| compound | symmetry | theory | universal anisotropy index |
|---|---|---|---|
| iron strontium nitride FeSrN<sub>4</sub> | No. 12 | ML-r²SCAN | 4.5 |
| Zr5Si2Sb | I4/mcm | ML-r²SCAN | 0.222 |
| intermetallic Sc<sub>6</sub>Cr<sub>23</sub> | No. 164 | ML-r²SCAN | 0.115 |
| La<sub>6</sub>Gd<sub>4</sub>Tl<sub>2</sub>Cr<sub>3</sub>As<sub>5</sub>O<sub>30</sub> | No. 11 | ML-r²SCAN+U | 0.47 |
| intermetallic Zr<sub>3</sub>TiAl<sub>8</sub> | No. 160 | ML-r²SCAN | 0.0181 |
| titanium tantalum oxide Ti<sub>11</sub>TaO<sub>24</sub> | No. 25 | ML-r²SCAN+U | 2.03 |
| Ba<sub>4</sub>Sn<sub>18</sub>Pt<sub>9</sub>N<sub>3</sub>O<sub>2</sub> | No. 12 | ML-r²SCAN | 0.30 |
| Ca2Ni4GeP3 | P-4m2 | ML-r²SCAN | 0.210 |
| Sr<sub>3</sub>AgSbO<sub>6</sub> | No. 167 | ML-r²SCAN | 0.32 |
| Sr<sub>2</sub>Si<sub>4</sub>Ni<sub>10</sub>Ge<sub>3</sub>Pt<sub>3</sub> | No. 166 | ML-r²SCAN | 0.84 |
| GdNbCrSi10Sn10 | Ibam | ML-r²SCAN | 0.265 |
| Sc3Mn2In21Sb14 | P4/mbm | ML-r²SCAN | 0.33 |